Compound & Symmetry & Theory & Bulk modulus B [GPa] \\
\hline
In6Mg2MnSnMo2O18 & Immm & ML-r²SCAN & 176 \\
orthorhombic Mg-Au-Al compound Mg2Au8Al & Immm & ML-r²SCAN & 119 \\
La2CoGaO6 & R-3 & ML-r²SCAN+U & 193 \\
monoclinic cobalt niobium sulfide (CoNbS2) & P21/c & ML-r²SCAN & 62 \\
rhombohedral titanium manganese niobium silicide (TiMnNb4Si2) & R-3m & ML-r²SCAN & 171 \\
Y16RhSi31 & Fmm2 & ML-r²SCAN & 90 \\
RbYBe2F8 & C2/m & ML-r²SCAN & 31.5 \\
triclinic SrSb2S4 & P1 & ML-r²SCAN+rVV10 & 25.1 \\
triclinic VI2·2H2O & P-1 & ML-r²SCAN & 13.7 \\
orthorhombic La7Ga2Co6Pd2Au & Cmcm & ML-r²SCAN & 68 \\
tetragonal La-Ir-Cu compound La8Ir5Cu & I-4 & ML-r²SCAN & 66 \\
rhombohedral Pt-Cu compound Pt4Cu3 & R3 & ML-r²SCAN+rVV10 & 233 \\
tetragonal Y-Al-Ga-Cu compound Y4AlGa3Cu4 & I4/m & ML-r²SCAN & 86 \\
SnRu2Se4 & Pca21 & ML-r²SCAN+rVV10 & 104 \\
triclinic Ba15Ca3YIn2Rh5 & P-1 & ML-r²SCAN & 15.9 \\
tetragonal beryllium chromium oxide (Be15CrO16) & P-4m2 & ML-r²SCAN+U & 219 \\
trigonal magnesium chloride (MgCl6) & P3m1 & ML-r²SCAN+rVV10 & 15.3 \\
orthorhombic Y4Zr3B3SbC & Cmcm & ML-r²SCAN & 97 \\
monoclinic Ga2Al2GeSb2Se & C2 & ML-r²SCAN+rVV10 & 58 \\
trigonal La-Sc-Zn compound La2Sc3Zn15 & P-3m1 & ML-r²SCAN & 81 \\
tetragonal Ta-In-Ru compound Ta2InRu & P4/mmm & ML-r²SCAN & 188 \\
hexagonal Sr-Ti compound SrTi & P63/mmc & ML-r²SCAN & 26.2 \\
hexagonal K3ScPtPbAu7 & P63/mmc & ML-r²SCAN & 60 \\
triclinic La3Mn2CrP2O14 & P1 & ML-r²SCAN+U & 115 \\